Output of a DFT surrogate for known or invented materials (not calculations):

ML-r²SCAN gives a-Al2O3 with a Sr3Ru overlayer (remark: a learned potential made the glass; this method failed a lab check) an effective work function of 3.2 eV.
ML-r²SCAN gives a-ZrO2 with a crystalline Ni3Al overlayer (remark: a learned potential made the glass; this method failed a lab check) an effective work function of 4.2 eV.
ML-r²SCAN predicts that crystalline Ti3Al on amorphous HfO2 (remark: a learned potential made the glass; this method failed a lab check) has an effective work function of 3.7 eV.
ML-r²SCAN gives crystalline MoScN2 on amorphous HfSiO4 (remark: a learned potential made the glass; this method failed a lab check) an effective work function of 3.9 eV.
ML-r²SCAN predicts that a-HfO2 with a PtSc overlayer (remark: a learned potential made the glass; this method failed a lab check) has an effective work function of 3.5 eV.
ML-r²SCAN gives a-HfSiO4 with a crystalline W3TaC4 overlayer, interfacial oxygen 2 nm⁻² (remark: a learned potential made the glass; this method failed a lab check) an effective work function of 5.2 eV.
ML-r²SCAN gives a-SiO2 with a Ca3Zn overlayer (remark: a learned potential made the glass; this method failed a lab check) an effective work function of 3.0 eV.
ML-r²SCAN gives a-Al2O3 with a crystalline MoHfC2 overlayer (remark: a learned potential made the glass; this method failed a lab check) an effective work function of 3.9 eV.
ML-r²SCAN gives a-HfO2 with a crystalline Ti3RuC4 overlayer, interfacial oxygen 7 nm⁻² (remark: a learned potential made the glass; this method failed a lab check) an effective work function of 4.0 eV.
ML-r²SCAN predicts that a-Al2O3 with a Ti3Ca overlayer (remark: a learned potential made the glass; this method failed a lab check) has an effective work function of 3.2 eV.
ML-r²SCAN predicts that TiIr on amorphous HfO2 (remark: a learned potential made the glass; this method failed a lab check) has an effective work function of 3.9 eV.
ML-r²SCAN predicts that a-Al2O3 with a GaTa overlayer (remark: a learned potential made the glass; this method failed a lab check) has an effective work function of 4.1 eV.
ML-r²SCAN gives largely disordered NiPt on amorphous HfO2 (remark: a learned potential made the glass; this method failed a lab check) an effective work function of 5.0 eV.
ML-r²SCAN predicts that a-Al2O3 with a crystalline HfZrN2 overlayer, interfacial oxygen 2 nm⁻² (remark: a learned potential made the glass; this method failed a lab check) has an effective work function of 3.9 eV.
ML-r²SCAN gives a-Al2O3 with a Zr3Ag overlayer (remark: a learned potential made the glass; this method failed a lab check) an effective work function of 3.7 eV.
ML-r²SCAN predicts that a-Al2O3 with a crystalline W3ZrC4 overlayer (remark: a learned potential made the glass; this method failed a lab check) has an effective work function of 4.0 eV.
ML-r²SCAN gives crystalline Ru3Ti on amorphous Al2O3 with 2 O/nm² between them (remark: a learned potential made the glass; this method failed a lab check) an effective work function of 4.6 eV.
ML-r²SCAN gives a-HfO2 with a La3Be overlayer (remark: a learned potential made the glass; this method failed a lab check) an effective work function of 3.3 eV.
ML-r²SCAN predicts that a-HfO2 with a crystalline Nb3VN4 overlayer (remark: a learned potential made the glass; this method failed a lab check) has an effective work function of 3.7 eV.
ML-r²SCAN gives Hf3Al on amorphous Al2O3 with 4.5 O/nm² between them (remark: a learned potential made the glass; this method failed a lab check) an effective work function of 3.7 eV.
ML-r²SCAN predicts that Cu3Fe on amorphous SiO2 (remark: a learned potential made the glass; this method failed a lab check) has an effective work function of 4.1 eV.
ML-r²SCAN predicts that a-HfO2 with a largely disordered AlHf overlayer, interfacial oxygen 7 nm⁻² (remark: a learned potential made the glass; this method failed a lab check) has an effective work function of 3.5 eV.
ML-r²SCAN gives a-Al2O3 with a crystalline Pt3Tc overlayer, interfacial oxygen 7 nm⁻² (remark: a learned potential made the glass; this method failed a lab check) an effective work function of 6.5 eV.
ML-r²SCAN predicts that a-SiO2 with a Cu3Os overlayer (remark: a learned potential made the glass; this method failed a lab check) has an effective work function of 4.1 eV.
ML-r²SCAN predicts that a-Al2O3 with a BeSr overlayer, interfacial oxygen 4.5 nm⁻² (remark: a learned potential made the glass; this method failed a lab check) has an effective work function of 3.1 eV.
ML-r²SCAN predicts that a-HfO2 with a Ta3Ir overlayer (remark: a learned potential made the glass; this method failed a lab check) has an effective work function of 3.8 eV.
ML-r²SCAN gives a-ZrO2 with an AuLa overlayer (remark: a learned potential made the glass; this method failed a lab check) an effective work function of 3.6 eV.
ML-r²SCAN gives a-ZrO2 with a largely disordered TiLa overlayer (remark: a learned potential made the glass; this method failed a lab check) an effective work function of 3.5 eV.
ML-r²SCAN gives a-SiO2 with a MgIn overlayer (remark: a learned potential made the glass; this method failed a lab check) an effective work function of 3.6 eV.
ML-r²SCAN gives a-Al2O3 with a Fe3W overlayer (remark: a learned potential made the glass; this method failed a lab check) an effective work function of 4.3 eV.
ML-r²SCAN predicts that MoHf on amorphous SiO2 (remark: a learned potential made the glass; this method failed a lab check) has an effective work function of 3.8 eV.
ML-r²SCAN gives a-HfSiO4 with a PtHf overlayer (remark: a learned potential made the glass; this method failed a lab check) an effective work function of 4.1 eV.